Machine-learning estimates, not calculations

Calculations on the C_O substitutional defect with one Fe atom in place of a host Hf atom as its nearest neighbour in HfO2 (space group Pca21) with ML-HSE06 (remark: shallow levels aren't counted) yield a 0/-1 thermodynamic level (from VBM) of 3.65 eV.
With ML-estimated HSE06, we obtain for the Hf_Ga-Te_O complex in β-Ga2O3 (remark: shallow levels aren't counted) a position of the +5/+3 level above the VBM of 0.62 eV.
Calculations on As on O's site next to Ca on Zn's site in wurtzite ZnO (space group P63mc) with ML-HSE06 (remark: shallow levels aren't counted) yield a thermodynamic charge transition level (+2/+1) from the valence band of 0.53 eV.
Calculations on the nearest-neighbour pair of Si on the Ga sublattice and P occupying one Ga site in wurtzite GaN with ML-predicted HSE06 (remark: shallow levels aren't counted) yield a location of ε(+3/+1) above the valence band edge of 2.38 eV.
With ML-HSE06, we obtain for the Cd_Zr-W_Zr pair in HfZrO4 (space group Pc) (an ordered alloy) (remark: shallow levels aren't counted) a transition level above valence band (+1/0) of 0.86 eV.
With ML-predicted HSE06, we obtain for a nearest-neighbor pair of a Li_i interstitial and Se substituting for Si in silicon (remark: shallow levels aren't counted) a thermodynamic charge transition level (+2/+1) from the valence band of 0.18 eV.
Calculations on the complex formed by Mg replacing Zr and interstitial vanadium in m-zirconium dioxide with ML-predicted HSE06 hybrid DFT (remark: shallow levels aren't counted) yield a trap level Et − Ev (-/0) of 3.75 eV.
Calculations on Pd at a site normally held by Si with Zn at a site normally held by C as its nearest neighbour in 3C-SiC with surrogate HSE06 (remark: shallow levels aren't counted) yield a transition level above valence band (-1/-2) of 1.79 eV.
Calculations on substitutional C on the La site paired with C on the La sublattice at nearest-neighbour distance in hexagonal La2O3 (space group P-3m1) with ML-HSE06 (remark: shallow levels aren't counted) yield a transition level above valence band (+3/+2) of 0.75 eV.
With ML-predicted HSE06, we obtain for the first-neighbour pair formed by Zr at a site normally held by Si and a single P atom replacing Si in β-Si3N4 (remark: shallow levels aren't counted) a +1/-1 level relative to the VBM of 3.65 eV.
With ML-estimated HSE06, we obtain for a complex of In substituting for Si and the Fe_Si substitutional defect at nearest-neighbour separation in orthorhombic Si2N2O (remark: shallow levels aren't counted) a +1/0 ionization level above the VBM of 0.17 eV.
Calculations on the nearest-neighbour pair of Si substituting for Al and a single Ti atom replacing Al in theta-Al2O3 with ML-HSE06 (remark: shallow levels aren't counted) yield a ε(+2/+1) above the valence band maximum of 3.09 eV.
Calculations on Sr replacing a Si atom next to a Na atom at an interstitial site in quartz (SiO2) (space group P3221) with ML-estimated HSE06 (remark: shallow levels aren't counted) yield a ε(+1/0) − E_V of 1.64 eV.
Calculations on As on C's site next to interstitial vanadium (V, which isn't a vacancy) in C (space group Fd-3m) with estimated HSE06 (remark: shallow levels aren't counted) yield a transition level above valence band (+2/+1) of 2.02 eV.
With estimated HSE06, we obtain for a single Mn interstitial with one Al atom in place of a host In atom as its nearest neighbour in InGaZnO4 (space group P2/m) (an ordered alloy) (remark: shallow levels aren't counted) a (+3/+2) level measured from the valence band maximum of 1.12 eV.